These calculated values have been blurred a little, so none is exact

1. corundum (Al2O3), complex of a H_i interstitial and an extra, interstitial O atom: approximate HSE06 (remark: the host may rearrange around H_i–O_i(-3)) energy gain upon H_i(-1) + O_i(-2) → H_i–O_i(-3) -0.41 eV
2. β-Si3N4, C on the N sublattice and a single O interstitial side by side: approximate HSE06 binding energy (positive if they attract) (C_N(+1) + O_i(0) → C_N–O_i(+1)) 2.1 eV
3. h-BN [P63/mmc], V_B vacancy beside an O atom occupying a N site: approximate HSE06 (remark: v_B can rearrange into a lower defect) binding energy (positive if they attract) (Fermi level at the valence band's top) 1.66 eV
4. tetragonal SrTiO3, complex of substitutional fluorine on the oxygen sublattice and a Sc_Ti substitution: approximate HSE06 (remark: sensitive to the host's soft mode; the perfect host can distort, which the reference lacks) complex binding energy with E_F at mid-gap -0.28 eV
5. monoclinic ZrO2 [P21/c], Al_Zr-N_O complex: approximate HSE06 (remark: the host may rearrange around Al_Zr–N_O(0)) binding energy with pair and constituents neutral 2.34 eV
6. quartz-type GeO2, F on O's site next to Hf on Ge's site: approximate HSE06 (remark: F_O–Hf_Ge(-1) has rearranged away from the named sites) energy released by the reaction F_O(-1) + Hf_Ge(0) → F_O–Hf_Ge(-1) 0.44 eV
7. monoclinic HfO2, 1NN complex of substitutional Y on the Hf site with the O vacancy: approximate HSE06 neutral binding energy 4.26 eV
8. α-quartz SiO2 [P3221], Mg on the Si sublattice immediately neighbouring the Li_i defect: approximate HSE06 charge-conserving binding energy for Mg_Si(-1) + Li_i(+1) → Mg_Si–Li_i(0) 1.78 eV
9. anatase TiO2, nearest-neighbour configuration of F occupying one O site and Al occupying one Ti site: approximate HSE06 binding energy (positive if they attract) (between neutral defects) 3.28 eV
10. wurtzite ZnO, single Na atom replacing Zn and the O vacancy on neighbouring sites: approximate HSE06 (remark: a level of Na_Zn may be missing) energy lowering upon pairing, Na_Zn(-1) + v_O(+2) → Na_Zn–v_O(+1) 1.23 eV
11. hexagonal La2O3 [P-3m1], F_O substitutional defect next to the Zr_La substitutional defect: approximate HSE06 (remark: a level of F_O(0) may be missing; a level of Zr_La(0) may be missing) neutral binding energy 0.1 eV
12. Hf0.5Zr0.5O2 in hafnia's polar orthorhombic form, with Hf and Zr in alternate (001) planes, nearest-neighbor pair of W substituting for Hf and Sr replacing a Hf atom: approximate HSE06 binding energy (positive if they attract) (Sr_Hf(-2) + W_Hf(+2) → Sr_Hf–W_Hf(0)) 0.52 eV